Output of a DFT surrogate for known or invented materials.

## titanium diselenide (0001) on top of copper gallium telluride (110)
ML-r2SCAN+rVV10 with HSE06 band edges results
remark: this method failed a lab check
φBn: 1.13 eV

## a-Si₀.₇Y₀.₁₉Ta₀.₁₁O₁.₃₅₄N₀.₄₀₄
an ML model of a learned potential results
density: 3.70 g cm⁻³

## amorphous Mo81Si19
ML-DFT (r2SCAN) results
remark: a learned potential made the glass
density: 8.97 g cm⁻³

## ScNi₂/AlGaN₂ (10-10) Schottky junction
ML-r2SCAN with HSE06 band edges results
remark: this method failed a lab check
φBn: 2.04 eV

## Os(0001) on C(111) (diamond structure)
ML-r2SCAN+rVV10 with HSE06 band edges results
φBn: 4.09 eV

## La₂Sc₃Zn₆ (Cmmm)
ML-DFT (r2SCAN) results
bare plasma frequency ωpl: 2.78 eV

## a-Ga₆Ge₂₄Se₇₀ (at.%)
ML-r2SCAN with HSE06's shift results
remark: a learned potential made the glass; this method failed a lab check
estimated Tauc gap energy ET: 1.64 eV

## NaBaAu4 (F-43m)
ML-DFT (r2SCAN) results
bare plasma frequency ωpl: 4.52 eV

## BaNdAgTe₂S (Cmcm)
ML-hybrid DFT (HSE06) results
optical dielectric constant: 7.16

## copper gallium sulfide (101) on top of Cs₂HgO₂ (001)
ML-r2SCAN+rVV10 results
remark: this method failed a lab check
work of separation per unit area: 0.20 J/m2

## junction between BaHfₓSn₁₋ₓO₃ (x = 0.25) and KTaₓNb₁₋ₓO₃ (x = 0.5), strained to PbHfO₃ (001)
an ML model of a dielectric-dependent hybrid+SOC results
remark: this method failed a lab check
Ev(BaHf₀.₂₅Sn₀.₇₅O₃) - Ev(KTa₀.₅Nb₀.₅O₃): -0.56 eV

## Pb₂CdSe₃ (C2/m)
ML-DFT (r2SCAN) results
electronic dielectric permittivity εel (r2SCAN meta-GGA): 13.7

## 4H-SiC–Ti₀.₈Sc₀.₂O₁.₃₈N₀.₃₅ interface
ML-r2SCAN with hybrid band edges results
remark: a learned potential made the glass; this method failed a lab check
Ec(Ti₀.₈Sc₀.₂O₁.₃₈N₀.₃₅) - Ec(4H-SiC): -0.76 eV

## ScMnPdTi (Pmmm)
ML-DFT (r2SCAN) results
bare plasma frequency ωpl: 4.26 eV

## two-layer Sc₂TeI₂ slab
ML-r2SCAN+rVV10 results
remark: this method failed a lab check
separation energy per unit area: 0.237 J/m2

## Na4Zn3Ga (I4/mcm)
ML-DFT (r2SCAN) results
estimated band gap: 0.00 eV